ML-r2SCAN+rVV10 predicts that SrLa3Ru (Cmmm) has an estimated band gap of 0.0 eV. ML-r²SCAN predicts that monoclinic MnAl3O6 (P21) has a shear modulus G of 133 GPa. ML-r2SCAN+rVV10 with HSE06 band edges predicts that P6/mmm LaCu2(0001) on I-42d AgAlTe2(110) (remark: this method failed a lab check) has a Schottky barrier to the conduction band of 0.8 eV. ML-r2SCAN with HSE06 band edges gives the Zr_{Bi} defect in monoclinic Bi6CuO7(PO4)2 (C2) (remark: further charges may be stable) an ε(0/+1) − Ev of 2.9 eV. an ML model of a learned potential predicts that amorphous Si47Al47Sr6 oxide has a dens. of 2.6 g/cm3. ML-r2SCAN with hybrid band edges predicts that a Si3Ge channel with an a-Sc0.6Y0.4O1.5 dielectric (remark: a learned potential made the glass; this method failed a lab check) has a conduction-edge offset (barrier for electrons) of 2.0 eV. ML-HSE06 with spin–orbit coupling predicts that InAs0.5625P0.4375/In0.5625Ga0.4375Sb on CdTe(001) (remark: this method failed a lab check) has a barrier height for holes going from InAs0.5625P0.4375 to In0.5625Ga0.4375Sb of -0.4 eV. ML-r2SCAN+rVV10 with HSE06 band edges gives Fm-3m RbI(100) on R-3m LaCuO2(01-12) a barrier height for holes going from RbI to LaCuO2 of -0.8 eV. ML-r2SCAN+rVV10 gives melt-quenched amorphous silicon aluminum strontium oxynitride (Si0.78Al0.17Sr0.05O0.875N0.66) (remark: a learned potential made the glass) a formation energy E_f of -2.1 eV/atom. ML-r²SCAN gives V5Si3 on GaN(000-1) an interfacial energy of 2.2 J m-2. ML-r2SCAN with hybrid band edges gives a gallium nitride channel with an a-Zr0.7Er0.3O1.85 dielectric (remark: a learned potential made the glass; this method failed a lab check; 4f levels left out) a conduction-edge offset (barrier for electrons) of 1.4 eV. ML-r2SCAN+rVV10 gives amorphous In68Al17Sn15 oxide (remark: a learned potential made the glass) a Young's modulus (Y) of 116 GPa.